About these data: all values are estimated by a machine-learned model of the named method and are neither calculated nor measured. Some random noise has been added.

Q: What is the ML-r2SCAN best-site segregation energy (interface minus semiconductor interior) for an extra vanadium atom between lattice sites where BeAu (relaxed from COD 1510595) meets Si(111) (remark: an idealized interface)? A: about -2.0 eV.
The table lists the ML-r2SCAN dopant segregation energy for Bi on the Si sublattice located at the Si(111)/Yb3Ge5 (AlB2 type with ordered vacancies) boundary (remark: an idealized interface) as -0.94 eV.
Estimated segregation energy per dopant atom for an interface between Yb (fcc) and Si(111) containing C substituting for Si (remark: an idealized interface) (ML-r2SCAN): about -0.5 eV.
For the B interstitial at the interface that Si(001) forms with TaMoN (remark: an idealized interface), the ML-r2SCAN segregation energy (best interface site versus semiconductor bulk, negative values favour pile-up) is -3.78 eV.
For reference, the ML-r2SCAN interface segregation energy for C at an interstitial site at the interface of Nb3Ge on Si(111) (remark: an idealized interface) is about -3.93 eV.
Density functional theory with ML-r2SCAN puts the dopant segregation energy (positive if the dopant prefers the semiconductor interior to every interface site) for the Bi_Si substitutional defect at an interface site in the MnSi (FeSi type)/SiGe(001) stack (remark: an idealized interface) at -0.8 eV.
Using ML-r2SCAN, we find that the best-site segregation energy for a substitutional Bi atom at the interface of Gd5Si3 (relaxed from COD 1533596) on Si(111) (remark: an idealized interface) is -2.07 eV.
Method: ML-r2SCAN; property: minimum segregation energy (interface minus semiconductor interior, at the most favourable site); structure: O at an interstitial site at the interface of Ge(111) with an overlayer of Au (fcc) (remark: an idealized interface); value: -0.2 eV.
Our ML-r2SCAN estimate of the interfacial dopant segregation energy for a single Cu interstitial at the plane of contact between W (bcc) and Si(111) (remark: an idealized interface) is about -1.1 eV.
